Surrogate-model predictions

[surrogate r2SCAN+rVV10] P63/mmc Ti(10-10) on Pm-3n V3Sb(110): work of separation = 4.98 J m-2